Machine-learning estimates (not calculations)

film of Al₃Sc(111) on CaO(001) (rock salt structure)
functional: ML-r2SCAN+rVV10 with HSE06 band edges
electron barrier: 1.85 eV

Ni(111) on NaTaO3(001) (orthorhombic perovskite structure)
functional: ML-r2SCAN+rVV10 with HSE06 band edges
electron barrier: 0.38 eV

Bi(0001) on YOF(0001) (rhombohedral oxyfluoride structure)
functional: ML-r2SCAN+rVV10 with HSE06 band edges
electron barrier: 3.09 eV

film of Mo(110) on YF₃(111) (β-YF3 structure)
functional: ML-r2SCAN+rVV10 with HSE06 band edges
electron barrier: 3.65 eV

film of Nb(110) on MgWO₄(010) (wolframite structure)
functional: ML-r2SCAN+rVV10 with HSE06 band edges
electron barrier: 0.51 eV

film of Tl(0001) on Li₃PO₄(010) (lithiophosphate structure)
functional: ML-r2SCAN+rVV10 with HSE06 band edges
electron barrier: 4.08 eV

Ru(0001) on Li3PO4(010) (lithiophosphate structure)
functional: ML-r2SCAN+rVV10 with HSE06 band edges
electron barrier: 4.16 eV

Fe(110) on Al2SiO5(001) (andalusite structure)
functional: ML-r2SCAN+rVV10 with HSE06 band edges
electron barrier: 3.39 eV

film of Zn(0001) on LaGaO₃(120) (orthorhombic perovskite structure)
functional: ML-r2SCAN+rVV10 with HSE06 band edges
electron barrier: 2.02 eV

Sb(0001) on ZnO(11−20) (wurtzite structure)
functional: ML-r2SCAN+rVV10 with HSE06 band edges
electron barrier: 0.47 eV

CuAu(101) on Sb2O3(100) (valentinite structure)
functional: ML-r2SCAN+rVV10 with HSE06 band edges
electron barrier: 1.29 eV

film of Cu(111) on B₂O₃(011̄1) (trigonal boria structure)
functional: ML-r2SCAN+rVV10 with HSE06 band edges
electron barrier: 3.23 eV

film of CoAl(110) on CaMoO₄(001) (scheelite structure)
functional: ML-r2SCAN+rVV10 with HSE06 band edges
electron barrier: 0.63 eV

film of Bi(0001) on MgF₂(101) (rutile structure)
functional: ML-r2SCAN+rVV10 with HSE06 band edges
electron barrier: 3.06 eV

film of Cu(001) on ScN(001) (rock salt structure)
functional: ML-r2SCAN+rVV10 with HSE06 band edges
electron barrier: -0.18 eV

film of Ni(001) on InTaO₄(010) (wolframite structure)
functional: ML-r2SCAN+rVV10 with HSE06 band edges
electron barrier: 1.78 eV

film of Zn(0001) on Sr₂TiO₄(001) (K2NiF4 structure)
functional: ML-r2SCAN+rVV10 with HSE06 band edges
electron barrier: 0.60 eV

film of In(101) on Al₂O₃(100) (β-gallia structure)
functional: ML-r2SCAN+rVV10 with HSE06 band edges
electron barrier: 2.43 eV

film of Pb(001) on ZnWO₄(010) (wolframite structure)
functional: ML-r2SCAN+rVV10 with HSE06 band edges
electron barrier: 0.48 eV

Ta(110) on Y2SiO5(−111) (X2 oxyorthosilicate structure)
functional: ML-r2SCAN+rVV10 with HSE06 band edges
electron barrier: 2.30 eV

film of Sn(100) on SrSnO₃(001) (orthorhombic perovskite structure)
functional: ML-r2SCAN+rVV10 with HSE06 band edges
electron barrier: 0.21 eV

film of Zn(0001) on Mg-ended KMgF₃(001) (cubic perovskite structure)
functional: ML-r2SCAN+rVV10 with HSE06 band edges
electron barrier: 4.55 eV

film of Al(001) on Al₂SiO₅(001) (andalusite structure)
functional: ML-r2SCAN+rVV10 with HSE06 band edges
electron barrier: 2.88 eV

Cr(110) on Hf-ended SrHfO3(010) (orthorhombic perovskite structure)
functional: ML-r2SCAN+rVV10 with HSE06 band edges
electron barrier: 1.89 eV